Q: What does ML-DFT-HSE06 give for N on the O site in Ca4 O19 P6 (P-1, No. 2) (remark: further charges may be stable)?
A: The (+/0) CTL above the VBM is 0.4 eV.

Task: estimate the ML-r2SCAN+rVV10 with HSE06 band edges result for monolayer WSSe (Se side down) on Ag(100) (remark: this method failed a lab check).
Answer: Schottky barrier height for electrons 0.8 eV